Estimated by a model fitted to DFT

AuZn (110) [Pm-3m] on Bi2O2Se (101) [I4/mmm] | ML-predicted r2SCAN+rVV10 (remark: this method failed a lab check: work of separation) | work of separation: 0.82 J/m²
HoTe (100) [Fm-3m] on BeF2 (10-11) [P3121] | ML-predicted r2SCAN+rVV10 (remark: this method failed a lab check: work of separation) | work of separation: 0.8 J/m²
NdPt2 (100) [Fd-3m] on Nb3Sn (111) [Pm-3n] | ML-predicted r2SCAN+rVV10 | work of separation: 3.61 J/m²
ZrO2 (101) (tetragonal zirconia structure) with a TiAl (101) overlayer | ML-predicted r2SCAN+rVV10 (remark: this method failed a lab check: a work of adhesion's change between two substrates) | work of separation: 1.66 J/m²
P-31m InSiTe3(0001) on P-3m1 Ge2Sb2Te5(0001) | ML-predicted r2SCAN+rVV10 | work of separation: 0.36 J/m²
Imm2 Cu2GeTe3(121) on P6/mmm NbAu2(10-10) | ML-predicted r2SCAN+rVV10 | work of separation: 2.86 J/m²
W (110) [Im-3m] on CaTiO3 (100) [Pnma] | ML-predicted r2SCAN+rVV10 (remark: this method failed a lab check: work of separation) | work of separation: 2.24 J/m²
Fe(110) on W2B(101) (CuAl2 structure) | ML-predicted r2SCAN+rVV10 (remark: this method has passed no lab check, and failed one on pairs that react) | work of separation: 4.97 J/m²
YPd3 (111) [Pm-3m] on AcH2 (110) [Fm-3m] | ML-predicted r2SCAN+rVV10 | work of separation: 1.83 J/m²
TiSi (110) [Pnma] on PbF2 (111) [Fm-3m] | ML-predicted r2SCAN+rVV10 (remark: this method failed a lab check: work of separation) | work of separation: 1.14 J/m²
ZnAl2S4 (100) [Fd-3m] on Sr3SiO (010) [Pnma] | ML-predicted r2SCAN+rVV10 | work of separation: 2.22 J/m²
LaPb3 (111) [Pm-3m] on NiAl (111) [Pm-3m] | ML-predicted r2SCAN+rVV10 | work of separation: 2.26 J/m²
Hf (10-11) [P63/mmc] on OsAl2 (110) [I4/mmm] | ML-predicted r2SCAN+rVV10 (remark: this method failed a lab check: work of separation) | work of separation: 4.11 J/m²
ScB12 (110) [Fm-3m] on K3OI (110) [Pm-3m] | ML-predicted r2SCAN+rVV10 (remark: this method failed a lab check: work of separation) | work of separation: 1.6 J/m²
Au (111) [Fm-3m] on LaFeO3 (100) [Pnma] | ML-predicted r2SCAN+rVV10 (remark: this method failed a lab check: work of separation) | work of separation: 0.85 J/m²
Rh (110) [Fm-3m] on HoTl (110) [Pm-3m] | ML-predicted r2SCAN+rVV10 | work of separation: 4.47 J/m²